Machine-learning estimates for possibly hypothetical materials (not simulated directly).

Hf<sub>4</sub>Pd<sub>2</sub>N [I4<sub>1</sub>/amd, tetragonal] | ML-r²SCAN | hyperbolic spectral bandwidth Δ(ħω) 0.000 eV
HoP<sub>4</sub>B<sub>4</sub> [P3m1, trigonal] | ML-r²SCAN | hyperbolic spectral bandwidth Δ(ħω) 0.220 eV